Estimated by a model fitted to DFT

With estimated HSE06, we obtain for a single Co interstitial paired with Ga at a site normally held by Al at nearest-neighbour distance in alpha-Al2O3 a binding energy (positive if they attract) (Ga_Al(0) + Co_i(+3) → Ga_Al–Co_i(+3)) of 0.14 eV.